Machine-learning estimates, not calculations

When a Sc–Cu defect pair (Sc(Al)–Cu(Al)) in alpha-Al2O3 is calculated with ML-hybrid DFT (HSE06), the binding energy for Fermi level at the valence band maximum (energy cost of separating the pair) is -0.09 eV.

When a Cu–Ag defect pair (Cu(Ga)–Ag(Ga)) in wurtzite GaN (P63mc) is calculated with ML-hybrid DFT (HSE06) (remark: shallow levels aren't counted), the (0/-) acceptor level above the valence band is 0.81 eV.

We ran ML-hybrid DFT (HSE06) on a Be–N defect pair (Be(i)–N(C)) in β-SiC and found that its binding energy for (N(C)–Be(i))^+ from N(C)^+ + Be(i)^0 (energy cost of separating the pair) is 0.33 eV.

We ran ML-estimated hybrid DFT (HSE06) on a Cr–P defect pair (Cr(i)–P(Hf)) in o-HfO2 (Pca21) and found that its binding energy for (P(Hf)–Cr(i))^2- from P(Hf)^- + Cr(i)^- (energy cost of separating the pair) is 1.7 eV.

We ran ML-predicted hybrid DFT (HSE06) on a C–N defect pair (C(i)–N(Ge)) in diamond-cubic Ge (Fd-3m) and found that its binding energy for neutral defects (energy cost of separating the pair) is 2.71 eV.